A fitted model's guesses for known or invented materials:

ML-r2SCAN and r2SCAN+rVV10 gives Fr2S2 [#71] a static dielectric constant κ of 5.63.
ML-DFT-r2SCAN predicts that BaMgMoO5 [#12] has a static dielectric constant κ of 14.7.